# Output of a DFT surrogate

Cr(110) bonded to Si2N2O(010); ML-r²SCAN+rVV10 (remark: this method failed a lab check); work of separation 2.92 J/m²
Al(111) bonded to SrMoO4(001); ML-r²SCAN+rVV10 (remark: this method failed a lab check); work of separation 0.73 J/m²
Re(0001) bonded to BaO(001); ML-r²SCAN+rVV10 (remark: this method failed a lab check); work of separation 1.03 J/m²
Sb(0001) bonded to Ta3N5(110); ML-r²SCAN+rVV10 (remark: this method failed a lab check); work of separation 0.48 J/m²
Cu(111) bonded to ReB2(10−10); ML-r²SCAN+rVV10 (remark: this method failed a lab check); work of separation 3.90 J/m²
Cr(110) on Ta2C(01−11) (anti-CdI2 structure); ML-r²SCAN+rVV10 (remark: this method failed a lab check); work of separation 4.01 J/m²
Pt3Sn(111) bonded to Y2SiO5(001); ML-r²SCAN+rVV10 (remark: this method failed a lab check); work of separation 1.10 J/m²
Ru(0001) bonded to Ta2B(101); ML-r²SCAN+rVV10 (remark: this method failed a lab check); work of separation 5.28 J/m²
Ta(110) bonded to β-silicon nitride-type Si3N4(0001); ML-r²SCAN+rVV10 (remark: this method failed a lab check); work of separation 3.37 J/m²
Zn(0001) bonded to Pd2Si(10−11); ML-r²SCAN+rVV10 (remark: this method failed a lab check); work of separation 1.92 J/m²
Pd(001) bonded to Li-terminated LiAlO2(101); ML-r²SCAN+rVV10 (remark: this method failed a lab check); work of separation 0.86 J/m²
Sc(0001) bonded to SnO2-terminated BaSnO3(001); ML-r²SCAN+rVV10 (remark: this method failed a lab check); work of separation 4.15 J/m²
Cd(0001) bonded to ZrSiO4(101); ML-r²SCAN+rVV10 (remark: this method failed a lab check); work of separation 0.79 J/m²
CuZn(110) bonded to Zr-terminated SrZrO3(010); ML-r²SCAN+rVV10 (remark: this method failed a lab check); work of separation 1.01 J/m²
K(110) bonded to ThO2(111); ML-r²SCAN+rVV10 (remark: this method failed a lab check); work of separation 0.27 J/m²
Ga(010) bonded to Pt2Si(101); ML-r²SCAN+rVV10 (remark: this method failed a lab check); work of separation 2.45 J/m²
Ag(111) bonded to RuO2(100); ML-r²SCAN+rVV10 (remark: this method failed a lab check); work of separation 1.25 J/m²
Pb(111) bonded to BaF2(110); ML-r²SCAN+rVV10 (remark: this method failed a lab check); work of separation 0.27 J/m²
Tl(0001) bonded to MoSi-terminated Mo3Si(001); ML-r²SCAN+rVV10 (remark: this method failed a lab check); work of separation 1.80 J/m²
CuPd(110) bonded to LiGaO2(010); ML-r²SCAN+rVV10 (remark: this method failed a lab check); work of separation 1.38 J/m²
Rh(111) bonded to Sr-terminated SrMoO3(001); ML-r²SCAN+rVV10 (remark: this method failed a lab check); work of separation 1.61 J/m²
Au(111) bonded to Zr-terminated CaZrO3(010); ML-r²SCAN+rVV10 (remark: this method failed a lab check); work of separation 0.96 J/m²
Ba(110) bonded to rutile-type GeO2(110); ML-r²SCAN+rVV10 (remark: this method failed a lab check); work of separation 2.42 J/m²
Ir(111) bonded to RuO2(101); ML-r²SCAN+rVV10 (remark: this method failed a lab check); work of separation 2.40 J/m²